- Nb₁₈.₇₆₈Pt₁.₆₃₂Ru₅.₇Ge₃.₉: ML-estimated Debye temperature ~ 408 K
- NdMgSb (space group P-62m, hexagonal): ML-estimated Debye temperature ~ 299 K
- Bi₃S₃Se₂: ML-estimated Debye temperature ~ 174 K
- LuGa2Pd5: ML-estimated Debye temperature ~ 271 K
- Ti₂FeS₂: ML-estimated Debye temperature ~ 552 K
- Ta₅AlGe₂: ML-estimated Debye temperature ~ 285 K
- TbCuSn: ML-estimated Debye temperature ~ 310 K
- LaAl₂Rh₅: ML-estimated Debye temperature ~ 346 K